Machine-learning estimates, not calculations

Calculations on the S-Zn pair (S_{C}–Zn_{C}) in 3C-SiC (F-43m) with ML-estimated hybrid DFT (HSE06) yield a binding energy (positive if they attract) (between neutral defects) of 3.58 eV.
With ML-predicted hybrid DFT (HSE06), we obtain for B on Si's site next to Y on Si's site in α-quartz SiO2 (P3221) (remark: shallow levels aren't counted) a transition level above valence band (0/-1) of 2.24 eV.
With estimated DFT (r2SCAN), we obtain for Ru migration by the interstitial mechanism in GaN (P63mc) (wurtzite, charge +1) a migration barrier of 1.22 eV.
Calculations on C_{i} diffusion in tetragonal ZrO2 (2- charge state) with ML-predicted DFT (r2SCAN) yield a migration barrier of 1.52 eV.
Calculations on the O-O pair (O_{N}–O_{N}) in wurtzite AlN with estimated hybrid DFT (HSE06) yield a binding energy (positive if they attract) (Fermi level at the conduction band's bottom) of 0.33 eV.
Calculations on the vacancy-Na pair (V_{Mo}–Na_{i}) in molybdenite (MoS2) (P63/mmc) with estimated hybrid DFT (HSE06) (remark: shallow levels aren't counted) yield a transition level above valence band (0/-1) of 0.33 eV.
With ML-DFT (r2SCAN), we obtain for C_{i} diffusion in zinc-blende ZnSe (2- charge state) a migration barrier of 1.12 eV.
Calculations on P_{i} diffusion in zinc-blende GaAs (neutral charge state) with ML-estimated hybrid DFT (HSE06) yield a migration barrier of 0.75 eV.
With surrogate hybrid DFT (HSE06), we obtain for the Mg-Zn pair (Mg_{Si}–Zn_{Hf}) in HfSiO4 (I41/amd) a binding energy (positive if they attract) (Mg_Si(0) + Zn_Hf(0) → Mg_Si–Zn_Hf(0)) of 1.57 eV.
Calculations on Li on Si's site next to O on N's site in β-Si3N4 (P63/m) with surrogate hybrid DFT (HSE06) (remark: shallow levels aren't counted) yield a transition level below conduction band (-1/-2) of 4.07 eV.
With ML-hybrid DFT (HSE06), we obtain for the Ca-N pair (Ca_{Ge}–N_{O}) in rutile GeO2 a binding energy (positive if they attract) (Ca_Ge(0) + N_O(+3) → Ca_Ge–N_O(+3)) of 3.59 eV.
With ML-predicted hybrid DFT (HSE06), we obtain for the Ag-O pair (Ag_{Hf}–O_{i}) in HfO2 (Pca21) (remark: shallow levels aren't counted) a transition level below conduction band (+1/0) of 4.93 eV.
With surrogate hybrid DFT (HSE06), we obtain for the Si-Zr pair (Si_{Ca}–Zr_{Ca}) in cubic CaF2 (remark: shallow levels aren't counted) a transition level below conduction band (0/-1) of 1.24 eV.
Calculations on Hf on Sr's site next to interstitial vanadium (V, which isn't a vacancy) in tetragonal SrTiO3 (I4/mcm) with estimated hybrid DFT (HSE06) yield a binding energy (positive if they attract) (Hf_Sr(+2) + vanadium_i(+3) → Hf_Sr–vanadium_i(+5)) of 0.25 eV.
With ML-estimated DFT (r2SCAN), we obtain for Ba_{i} diffusion in ordered zinc-blende InGaAs2 (2+ charge state) a migration barrier of 1.21 eV.
Calculations on Sb_{i} diffusion in diamond-cubic Ge (neutral charge state) with ML-predicted hybrid DFT (HSE06) yield a migration barrier of 0.53 eV.
Calculations on interstitial Co next to interstitial O in InGaZnO4 (P2/m) (an ordered alloy) with surrogate hybrid DFT (HSE06) yield a binding energy (positive if they attract) (Fermi level at the conduction band's bottom) of 1.32 eV.
Calculations on Ca on Sn's site next to interstitial N in rutile SnO2 (P42/mnm) with estimated hybrid DFT (HSE06) yield a binding energy (positive if they attract) (between neutral defects) of 3.85 eV.
With ML-hybrid DFT (HSE06), we obtain for Ba on C's site next to interstitial Co in C (Fd-3m) a binding energy (positive if they attract) (Ba_C(-2) + Co_i(+1) → Ba_C–Co_i(-1)) of 3.71 eV.
Calculations on the C-C pair (C_{In}–C_{i}) in zinc-blende InP (F-43m) with estimated hybrid DFT (HSE06) yield a binding energy (positive if they attract) (C_In(+1) + C_i(+2) → C_In–C_i(+3)) of 1.3 eV.
Calculations on the N-Fe pair (N_{Si}–Fe_{i}) in diamond cubic Si (Fd-3m) with ML-hybrid DFT (HSE06) yield a binding energy (positive if they attract) (Fermi level at the valence band's top) of 0.55 eV.
Calculations on the N-Y pair (N_{O}–Y_{Zr}) in HfZrO4 (Pc) (atomically ordered alloy) with estimated hybrid DFT (HSE06) (remark: shallow levels aren't counted) yield a transition level above valence band (+2/+1) of 1.85 eV.
Calculations on the Y-Li pair (Y_{Sn}–Li_{i}) in α-SnO (P4/nmm) with ML-hybrid DFT (HSE06) yield a binding energy (positive if they attract) (Y_Sn(+1) + Li_i(+1) + 2 e⁻ → Y_Sn–Li_i(0)) of -0.26 eV.
With ML-predicted hybrid DFT (HSE06), we obtain for the Zn-vacancy pair (Zn_{Al}–V_{Al}) in rhombohedral LaAlO3 (R-3c) a binding energy (positive if they attract) (Zn_Al(-1) + v_Al(-3) → Zn_Al–v_Al(-4)) of -0.44 eV.
Calculations on N on As's site next to interstitial Fe in zinc-blende AlAs (F-43m) with ML-hybrid DFT (HSE06) yield a binding energy (positive if they attract) (N_As(0) + Fe_i(+1) → N_As–Fe_i(+1)) of 0.2 eV.
Calculations on the Al-K pair (Al_{B}–K_{i}) in hexagonal BN with ML-hybrid DFT (HSE06) yield a binding energy (positive if they attract) (Fermi level at the valence band's top) of 0.57 eV.
With ML-estimated hybrid DFT (HSE06), we obtain for the Mo-O pair (Mo_{Ga}–O_{i}) in beta-Ga2O3 (remark: shallow levels aren't counted) a transition level above valence band (0/-1) of 3.08 eV.
Calculations on the C-O pair (C_{i}–O_{i}) in sapphire (Al2O3) with ML-hybrid DFT (HSE06) yield a binding energy (positive if they attract) (between neutral defects) of 2.29 eV.
With ML-predicted hybrid DFT (HSE06), we obtain for C on Mg's site next to Na on Mg's site in MgO (Fm-3m) a binding energy (positive if they attract) (between neutral defects) of 4.64 eV.
Calculations on Zr_{i} diffusion in garnet Y3Al5O12 (4+ charge state) with ML-DFT (r2SCAN) yield a migration barrier of 1.69 eV.
Calculations on a defect pair of Ca substituting for Be and vanadium at an interstitial site in α-BeO with estimated hybrid DFT (HSE06) yield a binding energy (positive if they attract) (Ca_Be(0) + vanadium_i(+1) → Ca_Be–vanadium_i(+1)) of 0.53 eV.
With ML-predicted DFT (r2SCAN), we obtain for B migration by the interstitial mechanism in Cu2O (Pn-3m) (cuprite, charge -1) a migration barrier of 1.15 eV.